A fitted model's guesses for known or invented materials (not simulated directly).

With ML-r2SCAN+rVV10 with HSE06 band edges, we obtain for hexagonal CdS(0001)A/Si(111), coincidence cell 2 a hole barrier from CdS into Si of -1.2 eV.

With ML-r2SCAN with HSE06 band edges, we obtain for Y3Si5/AlGaN2(0001) (remark: this method failed a lab check) an n-type Schottky barrier of 1.3 eV.

With ML-r2SCAN with HSE06's shift, we obtain for amorphous (SiO2)0.75(B2O3)0.206(Li2O)0.044 (remark: a learned potential made the glass; this method failed a lab check) an estimated Tauc gap energy ET of 7.9 eV.

With ML-HSE06, we obtain for magnesium dioxide (MgO2) (I4/mmm, tetragonal) an estimated band gap Eg of 5.3 eV.